# Machine-learning estimates for possibly hypothetical materials

Crystal  Space group  Functional  Predicted bandgap [eV]
BiNi3O6  R3  ML-r2SCAN+U  0.0
SrCoMnN2  Cmcm  ML-DFT-r2SCAN  0.0